Rough figures, taken from calculations and perturbed at random

Al on Hf's site next to La on Hf's site in HfO2 (Pca21) was studied in approximate HSE (remark: the host may rearrange around Al_Hf–La_Hf(0)), where its binding energy (positive if they attract) (Al_Hf(0) + La_Hf(0) → Al_Hf–La_Hf(0)) equals 1.84 eV.
O on As's site next to Si on Al's site in zinc-blende AlAs (F-43m) was studied in approximate HSE, where its binding energy (positive if they attract) (O_As(-1) + Si_Al(+1) → O_As–Si_Al(0)) equals 0.59 eV.
Within approximate HSE, the (Ga_Si + K_i) complex in quartz (silica) (P3221, trigonal) is found to have a transition level above valence band (+1/0) of 0.82 eV.
Within approximate r²SCAN, manganese diffusing interstitially in germanium (Fd-3m, cubic) (diamond-cubic, singly positive, unpaired electrons: 4) (remark: At the lowest form or the saddle a carrier is only weakly bound, and spreads over much of the supercell) is found to have a migration barrier (in all three dimensions) of 0.26 eV.
The (Sn_Ga + H_i) complex in wurtzite gallium nitride (P63mc, hexagonal) was studied in approximate HSE, where its binding energy (positive if they attract) (Fermi level at mid-gap) equals -0.59 eV.
Ca migration by the vacancy mechanism in In2O3 (Ia-3) (bixbyite, on In's site, paired with a vacancy of In, charge -4) was studied in approximate r²SCAN (remark: The guest and the vacancy have formal charges of one sign, so they may repel, and be kept together only by the definition), where its migration barrier (in all three dimensions) equals 2.38 eV.
Mg on C's site next to interstitial H in C (Fd-3m) was studied in approximate HSE, where its binding energy (positive if they attract) (Mg_C(-1) + H_i(0) → Mg_C–H_i(-1)) equals 3.63 eV.
The (Al_Ga + Vac_O) complex in IGZO (P2/m, monoclinic) (alloy in an ordered configuration) was studied in approximate HSE, where its transition level above valence band (+2/0) equals 2.58 eV.
Within approximate HSE, the (F_i + F_i) complex in 4H-silicon carbide is found to have a binding energy (positive if they attract) (F_i(-1) + F_i(-1) → F_i–F_i(-2)) of -0.26 eV.
Gold diffusing interstitially in alumina (C2/m, monoclinic) (θ-phase, singly positive) was studied in approximate r²SCAN, where its migration barrier (along [0 1 0]) equals 0.66 eV.
The (C_O + F_i) complex in monoclinic zirconia (P21/c, monoclinic) was studied in approximate HSE (remark: C_O–F_i(0) can rearrange into a lower defect; the host may rearrange around C_O–F_i(0); C_O–F_i can rearrange into a lower defect; F_i can rearrange into a lower defect), where its binding energy (positive if they attract) (C_O(+1) + F_i(-1) → C_O–F_i(0)) equals 1.85 eV.
Antimony diffusing interstitially in magnesium oxide (Fm-3m, cubic) (rock-salt, singly negative) was studied in approximate r²SCAN, where its migration barrier (in all three dimensions) equals 0.51 eV.